Predictions of a model fitted to DFT for real and hypothetical materials

We ran ML-r2SCAN on Mg$_8$CoSn$_2$ (space group C2/m, No. 12) and found that its plasma frequency is 3.31 eV. When Tl$_{12}$Cu$_{10}$Te$_3$Pd$_{13}$ (space group Immm, No. 71) is calculated with ML-r2SCAN+rVV10, the plasma frequency is 3.18 eV. We ran ML-r2SCAN, from the Fermi surface on Ru$_2$Si$_3$ (space group I4/mmm, No. 139) and found that its mean plasma frequency is 3.66 eV. We ran ML-PBEsol, from the Fermi surface on Fe$_2$Co$_3$Cu$_5$Ni$_3$Sb$_5$Rh$_2$ (space group P3m1, No. 156) and found that its mean plasma frequency is 3.43 eV. We ran ML-r2SCAN on ScNi$_2$Cu$_9$ (space group R-3m, No. 166) and found that its plasma frequency is 4.38 eV. We ran ML-r2SCAN on Cu$_2$CoSe$_4$ (space group Imma, No. 74) and found that its plasma frequency is 3.01 eV. We ran ML-r2SCAN on Yb$_2$IrGe$_2$ (space group C2/m, No. 12) and found that its plasma frequency is 2.17 eV. We ran ML-r2SCAN on FeLaIn2 (space group P21) and found that its plasma frequency is 1.69 eV. We ran ML-r2SCAN on La7Y33Mg7Pd2 (space group C2/m) and found that its plasma frequency is 1.28 eV. When Ti$_2$AlGe$_4$Te$_3$O$_8$ (space group P-3m1, No. 164) is calculated with ML-r2SCAN, the plasma frequency is 2.47 eV. When AgGaSnO2 (space group P1) is calculated with ML-r2SCAN+rVV10, from the Fermi surface, the mean plasma frequency is 3.46 eV. When PdRuZr$_4$ (space group I4/mcm, No. 140) is calculated with ML-r2SCAN, the plasma frequency is 2.86 eV. We ran ML-r2SCAN on V$_5$GeSi$_2$ (space group Fmmm, No. 69) and found that its plasma frequency is 2.53 eV. We ran ML-r2SCAN on Tb$_2$ScCa$_2$ (space group P4/mbm, No. 127) and found that its plasma frequency is 1.80 eV. When CaWB4 (space group P6/mmm) is calculated with ML-r2SCAN, the plasma frequency is 4.65 eV. We ran ML-r2SCAN on Y$_3$Cu$_4$Ga$_4$ (space group I-43m, No. 217) and found that its plasma frequency is 3.21 eV. We ran ML-r2SCAN on GdHf$_2$Cu$_8$Pb (space group P3m1, No. 156) and found that its plasma frequency is 2.58 eV. We ran ML-r2SCAN on Pd$_8$AsTe$_2$ (space group C2/m, No. 12) and found that its plasma frequency is 3.66 eV. When Sc$_4$CuZnAl$_2$ (space group R-3m, No. 166) is calculated with ML-r2SCAN, the plasma frequency is 3.35 eV. We ran ML-r2SCAN on VPt2Au2S6O4 (space group P321) and found that its plasma frequency is 1.44 eV. We ran ML-r2SCAN on ZrFeB$_2$ (space group Pnma, No. 62) and found that its plasma frequency is 1.81 eV. We ran ML-r2SCAN+rVV10 on ZrTi$_2$Te$_4$ (space group C2/m, No. 12) and found that its plasma frequency is 1.55 eV. When Ca$_2$PtZn$_2$P$_3$ (space group P6$_3$/mmc, No. 194) is calculated with ML-r2SCAN, the plasma frequency is 3.18 eV. When Ba$_6$Sr$_3$CaLa (space group Cm, No. 8) is calculated with ML-r2SCAN, the plasma frequency is 1.03 eV. When Zr$_6$PtBi (space group I4/mmm, No. 139) is calculated with ML-r2SCAN, the plasma frequency is 3.09 eV. When PdPtIn2 (space group Cm) is calculated with ML-r2SCAN, the plasma frequency is 6.30 eV. When ZnGa20Rh16Au3 (space group Pbam) is calculated with ML-r2SCAN, the plasma frequency is 3.90 eV. When Ag$_2$Au$_8$In (space group Cc, No. 9) is calculated with ML-r2SCAN, the plasma frequency is 6.66 eV. We ran ML-r2SCAN on Ba3Sr6Ga4P2 (space group P4/mbm) and found that its plasma frequency is 1.43 eV. When La2BiZnO (space group P4/mmm) is calculated with ML-r2SCAN, the plasma frequency is 3.75 eV. When Ca$_3$Pd$_2$Fe$_2$P$_4$ (space group P-3m1, No. 164) is calculated with ML-r2SCAN, the plasma frequency is 2.22 eV. When BaHf4N8 (space group R-3m) is calculated with ML-r2SCAN+rVV10, the plasma frequency is 2.25 eV.